Surrogate-model predictions

According to surrogate r2SCAN+rVV10, P-6m2 WC(10-11) on R-3m Sb(0001) has a work of separation per unit area of 1.83 J/m².
According to surrogate r2SCAN+rVV10, Fm-3m Rh(110) on P63/m Nb3S4(10-10) has a work of separation per unit area of 2.63 J/m².